Neural-network predictions for real and hypothetical materials

tetragonal RbBaAg₂Se₄ [I4mm, tetragonal]; ML-DFT-r2SCAN; atomic volume: 28.0 A^3/atom
orthorhombic (H₃O)PO₃ [Pna2₁, orthorhombic]; ML-r²SCAN+rVV10; electron effective mass along [001]: 0.53 m_0